| formula | space group | system | method | remark | result |
|---|---|---|---|---|---|
| 4H-SiC–Ho₀.₇Y₀.₃O₀.₉₁N₀.₃₉ interface | - | - | ML-r²SCAN with hybrid band edges | a learned potential made the glass; this method failed a lab check; 4f levels left out | electron tunneling barrier -0.34 eV |
| La₅N₄O | No. 87 | (100) face | ML-r²SCAN+rVV10 | - | E_vac − E_F 1.76 eV |
| Cs8TiBi2Te9 | C2/m | - | ML-DFT-r2SCAN | - | r2SCAN high-frequency relative permittivity 5.12 |
| KTa₀.₂₅Sb₀.₇₅O₃/Ba₀.₅Sr₀.₅TiO₃ heterojunction grown on GdScO₃(001) | - | - | an ML model of a dielectric-dependent hybrid with spin–orbit coupling | this method failed a lab check | conduction band offset (Ba₀.₅Sr₀.₅TiO₃ relative to KTa₀.₂₅Sb₀.₇₅O₃) 1.02 eV |
| AsCs₂H | No. 63 | H vacancy defect (Vac(H)) | ML-DD-RSH-CAM | further charges may be stable | trap level E_t − E_v (0/−) 1.86 eV |
| C₂CoMgO₆ | No. 148 | - | ML-r²SCAN+U, averaged at 300 K | - | ⟨m_h*⟩ 6.9 m0 |
| CdSiAsP | I212121 | (001) surface | ML-r²SCAN+rVV10 | - | ionization energy 5.51 eV |
| manganese(III) oxychloride | No. 160 | - | ML-r²SCAN+rVV10 | - | shear modulus μ 21.9 GPa |
| Ac₂CuSbSe₃Te₂ | No. 62 | at 300 K | ML-r²SCAN+rVV10 | - | isotope-pure lattice thermal conductivity (LTC) 0.80 W m⁻¹ K⁻¹ |
| amorphous SiO₂/HfO₂ interface modified by an oxide layer of 50 at.% Mg and 50 at.% Y on a cation basis | - | - | ML-DFT-r2SCAN | a learned potential made the glass; this method failed a lab check; the HfO2 is largely crystalline | shift in threshold voltage -0.371 V |
| La₂O₉W₂ | No. 2 | Mg on the La site (Mg(La)) | ML-r²SCAN with HSE06 band edges | further charges may be stable | trap level E_t − E_v (0/−) 1.15 eV |
| P63/mmc C(0001) on R-3c Ga2O3(01-12) | - | - | ML-r²SCAN+rVV10 with HSE06 band edges | this method failed a lab check | E_c − E_F at the interface 1.35 eV |
| I41md NbP(103) on Fm-3m Xe(111) | - | - | ML-r²SCAN+rVV10 | this method failed a lab check | work per unit area to separate the interface into two free surfaces 0.21 J m-2 |
| Nb2SnSbRh8 | Cm | - | ML-DFT-r2SCAN | - | plasma frequency 2.65 eV |
| AlRe on amorphous SiO2 | - | - | ML-DFT-r2SCAN | a learned potential made the glass | W_sep (unrelaxed) 0.86 J m-2 |
| a-As₅₉Ge₄S₁₂Se₂₅ | - | - | ML-r²SCAN+D3 | a learned potential made the glass | per-atom formation energy 0.02 eV per atom |